Estimated by a model fitted to DFT

When a manganese–magnesium defect pair (Mn(Hf)–Mg(Hf)) in baddeleyite-type HfO2 is calculated with estimated HSE06, the association energy (positive = bound) for EF = Ev + Eg/2 is -0.17 eV.